Surrogate-model predictions

Formula  Space group  Case  Functional  Remark  Result
bixbyite indium oxide  Ia-3, no. 206  pair made of vanadium at an interstitial site and Ni at an interstitial site  ML-predicted HSE06  shallow levels aren't counted  (5+/3+) transition level above the valence band 1.32 eV
monoclinic Ga2O3  -  substitutional S on the O site next to an extra Cu atom between lattice sites  ML-predicted HSE06  shallow levels aren't counted  transition level above valence band (+1/-1) 4.13 eV
MoS2  P63/mmc  interstitial Ni in the +2 charge state, bulk 2H  ML-estimated r2SCAN  -  migration barrier 0.99 eV
θ-Al2O3  -  nearest-neighbor pair of a Ni_i interstitial and a Sn_Al substitution  estimated HSE06  shallow levels aren't counted  +3/+2 charge-state transition energy above the VBM 1.5 eV